Estimated by a model fitted to DFT

Compound	System	Functional	Fixed-charge binding energy for Re_Al(+1) + Ti_Al(+1) → Re_Al–Ti_Al(+2) [eV]
α-Al2O3	substitutional Ti on the Al site paired with substitutional Re on the Al site at nearest-neighbour distance	estimated HSE06	-0.28